Estimated by a model fitted to DFT

A complex of Na substituting for Hf and a Cu_i interstitial in monoclinic HfO2 was studied in ML-estimated HSE06, where its Fermi-level-dependent binding energy at mid-gap equals 1.87 eV.
A nearest-neighbor pair of interstitial Li and N at a Ge site in diamond-cubic Ge [Fd-3m] was studied in ML-estimated HSE06, where its binding energy (Fermi level at mid-gap) equals 0.98 eV.
Within ML-estimated HSE06, the Re_Ga-Cu_i complex in β-Ga2O3 [C2/m] is found to have a binding energy (positive if they attract) (Re_Ga(+2) + Cu_i(+1) → Re_Ga–Cu_i(+3)) of -0.41 eV.
A single Ba atom replacing Ga immediately neighbouring Y occupying one Ga site in zinc-blende GaAs was studied in ML-HSE06, where its charge-neutral pair binding energy equals 0.06 eV.
An extra Na atom between lattice sites next to B on the Si sublattice in 3C-SiC was studied in ML-estimated HSE06, where its binding energy (positive if they attract) (B_Si(-1) + Na_i(+1) → B_Si–Na_i(0)) equals 0.96 eV.
Within estimated HSE06, the Sc-on-Si substitution as a nearest neighbour of one Cu atom in an interstitial position in α-quartz SiO2 is found to have a stabilization energy of the pair in Sc_Si(0) + Cu_i(+1) → Sc_Si–Cu_i(+1) of 2.65 eV.
Within ML-predicted HSE06, a single Co interstitial and an interstitial Na atom side by side in diamond cubic Si [Fd-3m] is found to have an energy gain upon Co_i(0) + Na_i(+1) → Co_i–Na_i(+1) of 0.11 eV.
Within ML-predicted HSE06, the Hf_B-Zr_B complex in bulk hexagonal BN is found to have a binding energy, neutral complex from neutral partners of 1.79 eV.
Within ML-estimated HSE06, selenium substituting for oxygen paired with titanium at a lanthanum site in hexagonal La2O3 is found to have a fixed-charge binding energy (q = -1) of 0.89 eV.
One Zr atom in place of a host Al atom directly beside the Sn-on-Al substitution in α-Al2O3 [R-3c] was studied in estimated HSE06, where its binding energy (positive if they attract) (Sn_Al(-1) + Zr_Al(0) → Sn_Al–Zr_Al(-1)) equals 1.14 eV.
Within ML-predicted HSE06, Na at an interstitial site adjacent to a single F atom replacing O in hafnon, HfSiO4 is found to have a binding energy with the Fermi level at mid-gap of -0.32 eV.
In on Zr's site next to interstitial Fe in Hf0.5Zr0.5O2 in hafnia's polar orthorhombic form, with Hf and Zr in alternate (001) planes was studied in ML-HSE06, where its complex binding energy, In_Zr(-1) + Fe_i(+2) → In_Zr–Fe_i(+1) equals 0.61 eV.
The first-neighbour pair formed by the In_Mo substitutional defect and Sc at a site normally held by Mo in 2H-MoS2 [P63/mmc] was studied in ML-predicted HSE06, where its binding energy (positive if they attract) (In_Mo(-2) + Sc_Mo(-1) → In_Mo–Sc_Mo(-3)) equals -0.7 eV.
Within ML-predicted HSE06, one Ga atom in an interstitial position paired with W occupying one Ga site at nearest-neighbour distance in wurtzite GaN [P63mc] is found to have a binding energy of the +1 complex of 1.78 eV.
A chlorine dopant on an oxygen site paired with interstitial vanadium in m-ZrO2 was studied in estimated HSE06, where its complex binding energy (positive means attraction) for neutral defects equals 0.66 eV.
The F_N-Be_i pair in Si2N2O [Cmc21] was studied in estimated HSE06, where its stabilization energy of the pair in F_N(-2) + Be_i(0) → F_N–Be_i(-2) equals 1.45 eV.